Estimated by a model fitted to DFT

monoclinic ordered Hf0.5Zr0.5O2 [Pc, monoclinic], defect pair of Al on the Hf site and Be on the Zr site, an ordered alloy
functional: estimated HSE06
E_bind (positive = bound) for Al_{Hf}⁰ + Be_{Zr}⁰ ⇌ (Al_{Hf}-Be_{Zr})⁰: 1.29 eV

AlN, defect pair of Ag on the Al site and Na on the Al site
functional: ML-predicted HSE06
E_bind (positive = bound) for Fermi level at the conduction band minimum: -1.7 eV

tetragonal HfSiO4 [I41/amd, tetragonal], defect pair of Zr on the Si site and a Cu interstitial
functional: surrogate HSE06
E_bind (positive = bound) for Fermi level in the middle of the gap: 0.35 eV

rutile SnO2 [P42/mnm, tetragonal], defect pair of In on the Sn site and Mg on the Sn site
functional: estimated HSE06
E_bind (positive = bound) for In_{Sn}⁻¹ + Mg_{Sn}⁰ ⇌ (In_{Sn}-Mg_{Sn})⁻¹: 0.55 eV

beta-Ga2O3, defect pair of S on the O site and a K interstitial
functional: surrogate HSE06
E_bind (positive = bound) for neutral pair from neutral constituents: 0.02 eV

GaN, defect pair of As on the Ga site and Sn on the Ga site
functional: ML-predicted HSE06
E_bind (positive = bound) for neutral pair from neutral constituents: 0.2 eV

4H-SiC [P63mc, hexagonal], defect pair of B on the Si site and Pd on the C site
functional: ML-HSE06
E_bind (positive = bound) for Fermi level at the valence band maximum: 2.79 eV

rhombohedral LaAlO3 [R-3c], W on Al's site next to interstitial Cl
functional: surrogate HSE06
E_bind (positive = bound) for neutral pair from neutral constituents: 2.04 eV

2H-MoS2 [P63/mmc], Fe on Mo's site next to interstitial Fe
functional: ML-HSE06
E_bind (positive = bound) for Fermi level in the middle of the gap: 0.15 eV

rutile GeO2 [P42/mnm], interstitial Fe next to interstitial Ni
functional: ML-estimated HSE06
E_bind (positive = bound) for neutral pair from neutral constituents: 0.58 eV

monoclinic HfO2 [P21/c, monoclinic], defect pair of F on the O site and a Cu interstitial
functional: estimated HSE06
E_bind (positive = bound) for neutral pair from neutral constituents: 1.45 eV

α-Al2O3, defect pair of Fe on the Al site and Ti on the Al site
functional: ML-HSE06
E_bind (positive = bound) for neutral pair from neutral constituents: 0.62 eV

zinc-blende CdTe [F-43m], In on Cd's site next to Nb on Cd's site
functional: surrogate HSE06
E_bind (positive = bound) for In_{Cd}⁺¹ + Nb_{Cd}⁰ ⇌ (In_{Cd}-Nb_{Cd})⁺¹: 0.07 eV

ZnO, defect pair of B on the Zn site and a F interstitial
functional: surrogate HSE06
E_bind (positive = bound) for neutral pair from neutral constituents: 2.87 eV

InP, defect pair of Sc on the In site and a Mn interstitial
functional: ML-HSE06
E_bind (positive = bound) for Fermi level at the conduction band minimum: 0.17 eV

zinc-blende GaAs [F-43m], C on As's site next to Na on Ga's site
functional: surrogate HSE06
E_bind (positive = bound) for C_{As}⁻¹ + Na_{Ga}⁻¹ ⇌ (C_{As}-Na_{Ga})⁻²: 0.09 eV

bixbyite Y2O3, defect pair of Ti on the Y site and a vacant O site
functional: ML-predicted HSE06
E_bind (positive = bound) for Ti_{Y}⁰ + Va_{O}⁺¹ ⇌ (Ti_{Y}-Va_{O})⁺¹: 0.49 eV

zinc-blende ZnSe [F-43m], Al on Zn's site next to C on Se's site
functional: ML-predicted HSE06
E_bind (positive = bound) for Al_{Zn}⁺¹ + C_{Se}⁰ ⇌ (Al_{Zn}-C_{Se})⁺¹: 0.35 eV

anatase TiO2 [I41/amd], interstitial Fe next to interstitial N
functional: surrogate HSE06
E_bind (positive = bound) for Fermi level at the host's own trapped hole's level: -2.02 eV

orthorhombic Si2N2O [Cmc21, orthorhombic], defect pair of Sc on the Si site and Te on the O site
functional: estimated HSE06
E_bind (positive = bound) for Sc_{Si}⁻¹ + Te_{O}⁻² ⇌ (Sc_{Si}-Te_{O})⁻³: -0.43 eV

bixbyite In2O3, defect pair of a Co interstitial and a Cu interstitial
functional: surrogate HSE06
E_bind (positive = bound) for neutral pair from neutral constituents: 0.07 eV

h-BN [P63/mmc, hexagonal], defect pair of C on the N site and Zr on the B site
functional: ML-estimated HSE06
E_bind (positive = bound) for C_{N}⁻¹ + Zr_{B}⁻¹ ⇌ (C_{N}-Zr_{B})⁻²: -0.5 eV

CuAu-type In0.5Ga0.5As, defect pair of Be on the Ga site and Mg on the In site, an ordered alloy
functional: estimated HSE06
E_bind (positive = bound) for neutral pair from neutral constituents: -0.06 eV

ZnTe, defect pair of Hf on the Zn site and I on the Te site
functional: surrogate HSE06
E_bind (positive = bound) for neutral pair from neutral constituents: 0.4 eV

2H-WS2, defect pair of Nb on the W site and Zn on the W site
functional: ML-HSE06
E_bind (positive = bound) for Fermi level at the conduction band minimum: -1.45 eV

Si, defect pair of a Li interstitial and a vanadium interstitial
functional: ML-predicted HSE06
E_bind (positive = bound) for neutral pair from neutral constituents: 0.65 eV

monoclinic ZrO2 [P21/c, monoclinic], defect pair of C on the Zr site and Ta on the Zr site
functional: ML-predicted HSE06
E_bind (positive = bound) for C_{Zr}⁺³ + Ta_{Zr}⁺¹ ⇌ (C_{Zr}-Ta_{Zr})⁺⁴: -0.09 eV

2H-WSe2 [P63/mmc, hexagonal], defect pair of Ge on the W site and Sc on the W site
functional: ML-estimated HSE06
E_bind (positive = bound) for neutral pair from neutral constituents: 0.39 eV

ceria (CeO2) [Fm-3m, cubic], defect pair of Ti on the Ce site and Zn on the Ce site
functional: ML-estimated HSE06
E_bind (positive = bound) for neutral pair from neutral constituents: 0.74 eV

cubic CaF2 [Fm-3m, cubic], defect pair of Mg on the Ca site and a Cl interstitial
functional: surrogate HSE06
E_bind (positive = bound) for Mg_{Ca}⁺¹ + Cl_{i}⁺¹ ⇌ (Mg_{Ca}-Cl_{i})⁺²: 0.53 eV

hexagonal La2O3 [P-3m1], interstitial Cu next to interstitial Li
functional: surrogate HSE06
E_bind (positive = bound) for Cu_{i}⁻¹ + Li_{i}⁺¹ ⇌ (Cu_{i}-Li_{i})⁰: 0.49 eV

monoclinic ZnGaInO4 [P2/m, monoclinic], defect pair of antisite O on the Ga sublattice and Zr on the Ga site, an ordered alloy
functional: ML-estimated HSE06
E_bind (positive = bound) for O_{Ga}⁰ + Zr_{Ga}⁺¹ ⇌ (O_{Ga}-Zr_{Ga})⁺¹: 0.67 eV